Calculated results with some random noise added

formula & symmetry & system & functional & remark & result \\
\hline
HfZrO4 & Pc & substitutional lanthanum on the zirconium sublattice next to a hydrogen interstitial, an ordered alloy & approximate HSE06 & the host may rearrange around La_Zr–H_i(+2); the host may rearrange around La_Zr(+2) & binding energy (positive if they attract) (Fermi level at the host's own trapped hole's level) -0.44 eV \\
rutile SnO2 & P42/mnm & Sb on Sn's site next to Ta on Sn's site & approximate HSE06 & - & stabilization energy of the pair in Sb_Sn(+1) + Ta_Sn(+1) → Sb_Sn–Ta_Sn(+2) -0.51 eV \\
beta-Ga2O3 & - & nearest-neighbor pair of Ti replacing a Ga atom and a S_O substitution & approximate HSE06 & S_O–Ti_Ga(+5) may not be converged; S_O(+4) may not be converged; the host may rearrange around S_O(+4) & energy released by the reaction S_O(+4) + Ti_Ga(+1) → S_O–Ti_Ga(+5) -1.41 eV \\
4H-SiC & - & interstitial N atom directly beside one Si atom in place of a host C atom & approximate HSE06 & Si_C–N_i(0) is lower with its parts further apart; Si_C–N_i can rearrange into a lower defect; N_i can rearrange into a lower defect & binding energy (positive if they attract) (between neutral defects) 0.64 eV \\
α-GaN & - & Ca replacing a Ga atom next to F in place of one N atom & approximate HSE06 & - & binding energy of the pair in charge state -1 0.42 eV \\
zinc-blende GaAs & - & complex of Se on the As site and Zn in place of one Ga atom & approximate HSE06 & - & pair binding energy (Se_As(+1) + Zn_Ga(-1) → Se_As–Zn_Ga(0)) 0.64 eV \\
m-ZrO2 & - & C_O-Si_Zr complex & approximate HSE06 & the host may rearrange around C_O–Si_Zr(+6); C_O–Si_Zr(+6) may not be converged; C_O(+6) may not be converged & binding energy (positive if they attract) (Fermi level at the host's own trapped hole's level) 1.24 eV \\
c-BN & - & Be on B's site next to S on N's site & approximate HSE06 & - & energy lowering upon pairing, Be_B(-1) + S_N(+1) → Be_B–S_N(0) 0.5 eV \\
bulk 2H-MoS2 & - & Cl on S's site next to Nb on Mo's site & approximate HSE06 & - & Fermi-level-dependent binding energy at the conduction band's bottom 0.06 eV \\
wurtzite AlN & - & nearest-neighbor pair of a Sc_Al substitution and magnesium in place of one aluminum atom & approximate HSE06 & - & neutral complex dissociation energy -0.14 eV \\
HfO2 & Pca21 & Sc on Hf's site next to Y on Hf's site & approximate HSE06 & - & pair binding energy at total charge -2 -0.15 eV \\
silicon & - & nearest-neighbour configuration of the Pd-on-Si substitution and one H atom in an interstitial position & approximate HSE06 & - & pair binding energy for a Fermi level at the valence band's top 0.45 eV \\
zincite (ZnO) & - & interstitial H beside N substituting for O & approximate HSE06 & - & binding energy of the pair in charge state 0 1.47 eV \\
α-Al2O3 & - & 1NN complex of a single La atom replacing Al with an empty O lattice site & approximate HSE06 & - & binding energy of the 0 complex 0.96 eV \\
rutile GeO2 & - & Al on Ge's site next to Ga on Ge's site & approximate HSE06 & - & reaction energy gain for Al_Ge(-1) + Ga_Ge(-1) → Al_Ge–Ga_Ge(-2) -0.54 eV \\
bixbyite In2O3 & - & Ge_In-Si_In complex & approximate HSE06 & - & complex binding energy with E_F at the conduction band's bottom -0.14 eV \\
cubic Y2O3 & Ia-3 & F substituting for O next to a Hf atom occupying an Y site & approximate HSE06 & - & reaction energy gain for F_O(-1) + Hf_Y(-1) → F_O–Hf_Y(-2) -0.11 eV \\
HfSiO4 & I41/amd & nearest-neighbour configuration of a vacancy on the Si sublattice and the O monovacancy & approximate HSE06 & v_O–v_Si can rearrange into a lower defect; v_Si(0) can rearrange into a lower defect; v_Si can rearrange into a lower defect & E_B (neutral) 6.35 eV \\
tungstenite (WS2) & P63/mmc & 1NN complex of the V_S defect with one Mo atom in place of a host W atom & approximate HSE06 & - & binding energy (Fermi level at the conduction band's bottom) 0.31 eV \\
beta-Si3N4 & - & substitutional B on the Si site in the first coordination shell of a single Ti atom replacing Si & approximate HSE06 & - & binding energy of the -2 complex -0.21 eV \\
zinc-blende ZnSe & - & N_Se substitution beside indium at a zinc site & approximate HSE06 & - & binding energy (positive if they attract) (between neutral defects) 2.95 eV \\
germanium & - & S_Ge-Sn_Ge complex & approximate HSE06 & - & binding energy of the +2 complex 0.29 eV \\
C & Fd-3m & 1NN complex of N occupying one C site with Be at a site normally held by C & approximate HSE06 & - & binding energy (positive if they attract) (Be_C(0) + N_C(+1) → Be_C–N_C(+1)) 2.25 eV \\
rhombohedral LaAlO3 & - & substitutional magnesium on the aluminum sublattice beside fluorine substituting for oxygen & approximate HSE06 & - & fixed-charge binding energy for F_O(+1) + Mg_Al(-1) → F_O–Mg_Al(0) 0.41 eV \\
zircon, ZrSiO4 & - & vacancy on the O sublattice as a nearest neighbour of one Al atom in place of a host Si atom & approximate HSE06 & - & E_B (neutral) 3.65 eV \\
InGaZnO4 & P2/m & Li on Zn's site next to a vacancy of Ga, an ordered alloy & approximate HSE06 & Li_Zn–v_Ga(-4) can rearrange into a lower defect; Li_Zn–v_Ga(-4) may not be converged; Li_Zn–v_Ga can rearrange into a lower defect; v_Ga can rearrange into a lower defect & fixed-charge binding energy for Li_Zn(-1) + v_Ga(-3) → Li_Zn–v_Ga(-4) -1.33 eV \\
alpha-quartz SiO2 & - & Si vacancy as a nearest neighbour of one Hf atom in place of a host Si atom & approximate HSE06 & a lower state of Hf_Si–v_Si(+1) may be missing; Hf_Si–v_Si can rearrange into a lower defect & energy released by the reaction Hf_Si(0) + v_Si(0) + h⁺ → Hf_Si–v_Si(+1) 3.21 eV \\
cuprite Cu2O & - & zinc in place of one copper atom next to zinc at a copper site & approximate HSE06 & - & binding energy (positive if they attract) (Zn_Cu(+1) + Zn_Cu(+1) → Zn_Cu–Zn_Cu(+2)) -0.54 eV \\
B1 MgO & - & O monovacancy as a nearest neighbour of Ti substituting for Mg & approximate HSE06 & - & binding energy with the Fermi level at mid-gap -0.15 eV \\